Calculated results with some random noise added

Within approximate HSE06 hybrid DFT, F on O's site next to interstitial H in ZrSiO4 (I41/amd) is found to have a (2-/-) defect level below the bottom of the conduction band of 0.5 eV. Within approximate HSE06 hybrid DFT, an Al$_{\mathrm{Hf}}$-V$_{\mathrm{O}}$ pair in m-hafnium oxide is found to have a (0/+) defect level below the bottom of the conduction band of 1.38 eV. A C$_{\mathrm{O}}$-Ca$_{\mathrm{Al}}$ pair in alpha-alumina was studied in approximate HSE06 hybrid DFT (remark: the host may rearrange around C_O–Ca_Al(+2); the host may rearrange around C_O–Ca_Al(+3)), where its (2+/3+) defect level below the bottom of the conduction band equals 5.56 eV. B$_{\mathrm{C}}$ in zinc-blende silicon carbide was studied in approximate HSE06 hybrid DFT, where its (-/0) defect level below the bottom of the conduction band equals 1.68 eV.